ML estimates for known or invented materials (not first-principles results):

Au9Ru3CuSc6 [P-6m2] was studied in ML-r²SCAN, where its shear modulus equals 44 GPa. Within ML-PBE0, BaSrGeO3(CN2) [R3c] is found to have a formation energy of -1.7 eV/atom.